These calculated values have been blurred a little, so none is exact

Within approximate HSE06, a vacancy–Ga defect pair (VIn–GaIn) in bixbyite In2O3 (Ia-3) (remark: the host may rearrange around Ga_In–v_In(+1)) is found to have an ε(0/+) − Ev of 0.9 eV.
A Ge–Ge defect pair (GeZr–GeZr) in m-ZrO2 was studied in approximate HSE06, where its ε(0/+) − Ev equals 0.97 eV.
Within approximate HSE06, a P–Al defect pair (PSi–AlSi) in zircon (ZrSiO4) is found to have an ε(0/+) − Ev of 0.29 eV.
Within approximate HSE06, a vacancy–Mg defect pair (VN–MgB) in BN (F-43m) is found to have an ε(+/2+) − Ev of 0.79 eV.
Within approximate HSE06, a Sr–N defect pair (SrHf–NO) in HfZrO4 (Pc) (an ordered alloy) is found to have an ε(+/2+) − Ev of 1.5 eV.
A C–Al defect pair (CSi–AlSi) in 4H-SiC was studied in approximate HSE06, where its ε(-/0) − Ev equals 0.42 eV.
A Si–Hf defect pair (SiAl–HfAl) in alpha-Al2O3 (R-3c) was studied in approximate HSE06 (remark: Hf_Al–Si_Al(-4) can rearrange into a lower defect; some electrons of Hf_Al–Si_Al(-4) may be the host's own), where its ε(4-/2-) − Ev equals 7.79 eV.
Within approximate HSE06, a H–Na defect pair (H_i–Na_Sn) in alpha-SnO (P4/nmm) (remark: at or just beyond a band edge in HSE06) is found to have an ε(2-/0) − Ev of 0.93 eV.
Within approximate HSE06, S on P's site next to interstitial H in zinc-blende InP (F-43m) is found to have an ε(0/2+) − Ev of 1.15 eV.
Within approximate HSE06, an In–Al defect pair (InGe–AlGe) in Ge-I is found to have an ε(-/0) − Ev of 0.5 eV.
Within approximate HSE06, a Zr–Mg defect pair (ZrHf–MgHf) in monoclinic HfO2 (P2_1/c) (remark: the host may rearrange around Mg_Hf–Zr_Hf(+1); a lower state of Mg_Hf–Zr_Hf(+1) may be missing) is found to have an ε(0/+) − Ev of 0.35 eV.
Within approximate HSE06, a Si–C defect pair (SiN–CN) in β-Si3N4 (remark: the host may rearrange around C_N–Si_N(+2)) is found to have an ε(0/2+) − Ev of 0.98 eV.